crystal; symmetry; case; method; remark; result
BeMgCaO3; Imm2, No. 44; native oxygen interstitial (O(i)); ML-HSE06 hybrid DFT; further charges may be stable; charge-state transition level (-/0) referenced to the VBM 2.56 eV
Mo2CoS4; I-4m2, No. 119; -; ML-r2SCAN meta-GGA; -; electron effective mass m* 3.5 mₑ
amorphous SiO2/HfO2 with an oxide layer of 50% Al and 50% B; -; -; ML-r2SCAN meta-GGA; "a learned potential made the glass; this method failed a lab check; the HfO2 is largely crystalline"; Vth shift 0.027 V
amorphous SiO2/HfO2 with an oxide layer of Ti, at 3.6×10¹⁴ cations/cm²; -; -; ML-r2SCAN meta-GGA; "a learned potential made the glass; this method failed a lab check; the HfO2 is largely crystalline"; Vth shift -0.090 V
amorphous gallium-arsenic-tellurium-selenium (13 at.% Ga, 47 at.% As, 18 at.% Te and 22 at.% Se); -; -; an ML model of a learned potential; -; density ρ 4.83 g/cc
Cs3PS3; P213; -; ML-r²SCAN+rVV10; -; ΔEf -1.20 eV atom⁻¹
Pt6TaBi2; P-62m; -; ML-r2SCAN meta-GGA; -; shear modulus μ 27.7 GPa
Ba2In5P5; Pnma; Ga on P's site, in the growth that favours it most; ML-r²SCAN+rVV10 with HSE06 band edges; further charges may be stable; ΔHf (EF = E_VBM + Eg/2) 0.87 eV
BeGa4P4S; Pmn21; carriers: holes; ML-HSE06 with spin-orbit coupling where it matters, averaged at 300 K, over all directions; -; direction-averaged hole mass from HSE06 0.47 mₑ
Sn4Cu4Dy3Gd; P4/mmm, No. 123; -; ML-r2SCAN meta-GGA; -; resistivity ρ at 300 K 31.9 μΩ·cm
Nb2CaO4; Pbcm, No. 57; fluorine atom occupying an oxygen lattice site (F(O)), in the growth that favours it most; ML-r²SCAN with HSE06 band edges; further charges may be stable; ΔHf (EF = E_VBM + Eg/2) 1.69 eV
Ta2GaBiO8 (001); P-1, No. 2; -; ML-r2SCAN meta-GGA; -; IP 6.24 eV
Co2BaB2; I4/mmm, No. 139; Ba–B antisite pair, charge: 0; ML-r2SCAN meta-GGA; -; formation energy of a close antisite pair 7.41 eV
ordered Ga1.25Al1.75O4 (10-11); R3m, No. 160; from the bulk band edges; ML-r2SCAN meta-GGA; -; IP 5.76 eV
Re3Fe/amorphous ZrO2 interface; -; -; ML-r2SCAN meta-GGA; "a learned potential made the glass; this method failed a lab check"; WF_eff 4.28 eV
InAlAs (87.5% In)/CdMgSe (31.25% Cd) heterojunction, pseudomorphic on GaSb(001); -; -; ML-HSE06 with spin–orbit coupling; this method failed a lab check; valence band step from Cd0.3125Mg0.6875Se to In0.875Al0.125As 1.30 eV
Mn2HoO5; Pbam, No. 55; -; ML-r²SCAN+U; without LO-TO splitting; highest-frequency Γ mode without LO–TO splitting 725 cm⁻¹
a-Nb-Si-O (cation ratio Nb:Si = 62:38); -; -; ML-r²SCAN+rVV10; a learned potential made the glass; formation energy relative to the pure elements -2.88 eV atom⁻¹
TeO3; P21/m; (10-1) surface, from the bulk band edges; ML-HSE06 hybrid DFT; -; IP 10.33 eV
BaLaCdAsO2; P-4m2; interstitial O; ML-r²SCAN with HSE06 band edges; further charges may be stable; charge-state transition level (0/+) referenced to the VBM 0.05 eV
a-C:H (49 at.% H, density 1.821 g/cm³); -; -; ML-r²SCAN+rVV10; a learned potential made the glass; Young's modulus 118 GPa
Al5Pt; P4/mmm, No. 123; -; ML-r2SCAN meta-GGA; -; shear modulus μ 50 GPa
ZnSc10O16; R3m; -; ML-r2SCAN meta-GGA; -; average lattice thermal conductivity κL at room temperature without isotope scattering (Boltzmann transport equation, r2SCAN) 8.8 W/(m·K)
a-SiO2/a-HfO2 (oxide layer: 75% Ti + 25% Nb); -; -; ML-r2SCAN meta-GGA; "a learned potential made the glass; this method failed a lab check; the HfO2 is largely crystalline"; Vth shift -0.121 V